Estimates from a network trained on simulations for real and hypothetical materials (not calculations).

In0.5625Ga0.4375As0.0625P0.9375/Ge on GaAs(001) / ML-HSE06 with spin–orbit coupling (remark: this method failed a lab check) / conduction band step from In0.5625Ga0.4375As0.0625P0.9375 to Ge: -0.11 eV
AlAsSb (37.5% Sb)/InP heterostructure grown on InAs(001) / ML-HSE06 with spin–orbit coupling (remark: this method failed a lab check) / conduction band step from AlAs0.625Sb0.375 to InP: -0.52 eV